Estimates for ideal, clean interfaces

Fm-3m Cu(111) on Pnma Ca2Si(100)
functional: surrogate r2SCAN+rVV10
remark: this method failed a lab check: work of separation
interfacial work of separation: 1.44 J/m2

Al(001) on Ti2N(110) (anti-rutile structure)
functional: surrogate r2SCAN+rVV10
remark: this method has passed no lab check, and failed one on pairs that react
interfacial work of separation: 3.15 J/m2

Pb (001) bonded to PtCoO2 (01−12) (delafossite type)
functional: surrogate r2SCAN+rVV10
remark: this method has passed no lab check, and failed one on pairs that react
interfacial work of separation: 1.34 J/m2

P63/mmc Nb2GaC(0001) on P63mc CdSe(10-10)
functional: surrogate r2SCAN+rVV10
remark: this method failed a lab check: work of separation
interfacial work of separation: 2.22 J/m2

FeCo (110)/BiOI (001)
functional: surrogate r2SCAN+rVV10
remark: this method failed a lab check: work of separation
interfacial work of separation: 0.8 J/m2

WC (10-10)/RuS2 (100)
functional: surrogate r2SCAN+rVV10
remark: this method failed a lab check: work of separation
interfacial work of separation: 2.35 J/m2